{"compound": "Sc3BS6", "space_group": "Cmc21, orthorhombic", "method": "ML-DFT-r2SCAN", "electron effective mass [m_e]": 1.1}